Estimates for ideal, clean interfaces

estimated r²SCAN+rVV10 gives an Au (111) coating on ZnAl$_{2}$O$_{4}$ (001) (remark: this method failed a lab check: a work of adhesion's change between two substrates) a reversible work per unit area to separate the interface into two free surfaces of 0.78 J/m2.
estimated r²SCAN+rVV10 predicts that Pn-3m Ag2O(100) on P-3m1 MgBr2(0001) has a work per unit area to separate the interface into two free surfaces of 0.39 J/m2.